A fitted model's guesses for possibly hypothetical materials (not calculations)

compound; symmetry; case; theory; remark; defect formation energy at the valence band maximum (q = -1) [eV]
Ga2GeTe; I-42d; Mg on Ga's site, in the growth that favours it most; ML-r2SCAN+rVV10 with HSE06 band edges; further charges may be stable; 1.70
CaO₈Te₃; #15; nitrogen incorporated on the oxygen sublattice, under the most favorable growth conditions for the defect; ML-r2SCAN with HSE06 band edges; further charges may be stable; 5.52
Na4WSe4S; Pna21; Se on W's site, in the growth that favours it most; ML-r2SCAN+rVV10 with HSE06 band edges; further charges may be stable; 3.60
niobium nickel sulfide Nb₂Ni₃S₈; #55; titanium incorporated on the niobium sublattice, under the most favorable growth conditions for the defect; ML-r2SCAN with HSE06 band edges; further charges may be stable; 1.02
CBTS; #152; chlorine incorporated on the sulfur sublattice, under the most favorable growth conditions for the defect; ML-r2SCAN with HSE06 band edges; further charges may be stable; 2.66
vanadium ruthenium arsenide VRuAs; #216; germanium incorporated on the arsenic sublattice, under the most favorable growth conditions for the defect; ML-r2SCAN with HSE06 band edges; further charges may be stable; 1.13
Ge₇Si₂₅; #1; nitrogen incorporated on the germanium sublattice, under the most favorable growth conditions for the defect; ML-r2SCAN with HSE06 band edges; further charges may be stable; 4.27
Sr3Mg9In2N10; P63/mcm; Mg on In's site, in the growth that favours it most; ML-r2SCAN with HSE06 band edges; further charges may be stable; 1.87
Ag₂Al₂S₃Se; #5; silicon incorporated on the aluminum sublattice, under the most favorable growth conditions for the defect; ML-r2SCAN with HSE06 band edges; further charges may be stable; 4.38
hafnium zirconium oxide Hf₇ZrO₁₆; #2; niobium incorporated on the hafnium sublattice, under the most favorable growth conditions for the defect; ML-r2SCAN with HSE06 band edges; further charges may be stable; 5.27
Y2Hf2O7; Fd-3m; Hf vacancy, in the growth that favours it most; ML-r2SCAN with HSE06 band edges; further charges may be stable; 7.99
copper gallium diselenide; #122; fluorine incorporated on the selenium sublattice, under the most favorable growth conditions for the defect; ML-r2SCAN with HSE06 band edges; further charges may be stable; 2.92
F₂Sr₂Te; #139; lithium incorporated on the strontium sublattice, under the most favorable growth conditions for the defect; ML-r2SCAN with HSE06 band edges; further charges may be stable; 1.79
copper magnesium aluminum selenide CuMg₂AlSe₄; #121; silicon incorporated on the aluminum sublattice, under the most favorable growth conditions for the defect; ML-r2SCAN with HSE06 band edges; further charges may be stable; 3.87
cubic double perovskite O₆ScSr₂Ta; -; tungsten incorporated on the tantalum sublattice, under the most favorable growth conditions for the defect; ML-r2SCAN with HSE06 band edges; further charges may be stable; 4.85
ZnS; F-43m; N on S's site, in the growth that favours it most; ML-r2SCAN with HSE06 band edges; further charges may be stable; 3.22
CdCu₂P₂SeSiTe; #11; vacancy on the phosphorus sublattice, under the most favorable growth conditions for the defect; ML-r2SCAN with HSE06 band edges; further charges may be stable; 2.52
Ag₅ClF₄; #87; silicon incorporated on the chlorine sublattice, under the most favorable growth conditions for the defect; ML-r2SCAN with HSE06 band edges; further charges may be stable; 6.39
silicon disulfide; #72; gallium incorporated on the silicon sublattice, under the most favorable growth conditions for the defect; ML-r2SCAN+rVV10 with HSE06 band edges; further charges may be stable; 2.34
scandium tantalate; #13; interstitial oxygen, under the most favorable growth conditions for the defect; ML-r2SCAN with HSE06 band edges; further charges may be stable; 5.77
Ag₂GeSTe₂; #36; interstitial hydrogen atom, under the most favorable growth conditions for the defect; ML-r2SCAN+rVV10 with HSE06 band edges; further charges may be stable; 1.62
InNa₄P₂Se₁₁Sr₂Ta; #2; indium-on-tantalum antisite, under the most favorable growth conditions for the defect; ML-r2SCAN+rVV10 with HSE06 band edges; further charges may be stable; 1.87
mercury zinc selenide HgZn₃Se₄; #31; silver incorporated on the zinc sublattice, under the most favorable growth conditions for the defect; ML-r2SCAN+rVV10 with HSE06 band edges; further charges may be stable; 1.16
silver iron tin sulfide Ag₂FeSnS₄; #31; vacancy on the tin sublattice, under the most favorable growth conditions for the defect; ML-r2SCAN with HSE06 band edges; further charges may be stable; 3.15